Surrogate-model predictions

surrogate r2SCAN predicts that Zr interstitial carrying total charge +2 in AlAs [F-43m] (zinc-blende) has a migration barrier of 1.75 eV. ML-predicted r2SCAN gives Sn_i in the 0 charge state in orthorhombic Si2N2O a migration enthalpy of 0.88 eV.